Output of a DFT surrogate.

At the ML-r2SCAN with HSE06 band edges level, a PdCu/Si(001) Schottky contact, with Sn segregated at the interface (remark: this method failed a lab check) shows a Schottky barrier height for electrons of 0.56 eV.
According to ML-r2SCAN meta-GGA, TlLiSeF$_{6}$ (P312, trigonal) has an electron effective mass m* of 1.49 m0.